Predictions of a model fitted to DFT (not first-principles results).

At the ML-r²SCAN+rVV10 level, intermetallic LaCoSn (Pnma) shows a magnetisation of 0.00 T.

According to ML-r²SCAN+U, AlCrNb2O8 (aluminum chromium niobium oxide) (Cm) has a magnetisation of 0.01 T.

According to ML-r2SCAN meta-GGA, FrFe4Se4 (Pmmm) has a magnetisation of 0.00 T.

At the ML-r2SCAN meta-GGA level, intermetallic CuBe2 (P-3m1) shows a magnetisation of 0.02 T.